Surrogate-model predictions

Within ML-predicted HSE06, arsenic at a germanium site next to interstitial carbon in quartz-type GeO2 is found to have a Fermi-level-dependent binding energy at mid-gap of 0.42 eV.

Interstitial Br atoms with charge +3 in Al2O3 (R-3c) (corundum) was studied in ML-predicted r2SCAN, where its migration barrier equals 2.65 eV.

The Mg_Ca-F_i complex in fluorite CaF2 was studied in ML-predicted HSE06, where its binding energy (attraction positive) for Mg_Ca(+1) + F_i(0) → Mg_Ca–F_i(+1) equals 0.57 eV.

A vacancy of O next to a vacancy of Si in hafnon, HfSiO4 was studied in ML-HSE06 (remark: shallow levels aren't counted), where its transition level above valence band (-3/-4) equals 5.72 eV.

Within ML-HSE06, N on O's site next to interstitial C in monoclinic ZrO2 (P21/c) (remark: shallow levels aren't counted) is found to have a ε(0/-1) − E_V of 3.41 eV.

Within ML-predicted HSE06, Pt on interstitial sites in the +2 charge state in rhombohedral LiTaO3 is found to have a long-range migration barrier of 2.24 eV.

Within estimated HSE06, a single Pd atom replacing Ge immediately neighbouring P on the Si sublattice in zinc-blende SiGe (F-43m) (an ordered alloy) is found to have a binding energy with pair and constituents neutral of 1.26 eV.

Within ML-HSE06, Mg substituting for Zr and Li on the Hf sublattice on neighbouring sites in HfZrO4 (Pc) (an ordered alloy) is found to have a charge-conserving binding energy for Li_Hf(-1) + Mg_Zr(-2) → Li_Hf–Mg_Zr(-3) of 0.35 eV.

Within estimated HSE06, the Mo_Y-V_Y complex in cubic Y2O3 (remark: shallow levels aren't counted) is found to have an energy of the -2/-3 transition above the valence band top of 4.81 eV.

A fluorine atom occupying an arsenic site next to indium at a gallium site in zinc-blende GaAs (F-43m) was studied in ML-predicted HSE06, where its complex binding energy for total charge -2 equals 0.62 eV.

The N_i defect adjacent to substitutional Be on the C site in diamond (C) was studied in surrogate HSE06 (remark: shallow levels aren't counted), where its +2/+1 thermodynamic level (from VBM) equals 0.55 eV.

One N atom in an interstitial position paired with O substituting for S at nearest-neighbour distance in bulk 2H-MoS2 was studied in estimated HSE06, where its binding energy (positive if they attract) (O_S(0) + N_i(0) → O_S–N_i(0)) equals 0.5 eV.